Machine-learning estimates, not calculations

baddeleyite-type HfO$_{2}$, ($\mathrm{C_{Hf}}$–$\mathrm{F_{O}}$) defect complex | surrogate DFT-HSE06 (remark: shallow levels aren't counted) | (-3/-5) charge transition level above the VBM: 5.27 eV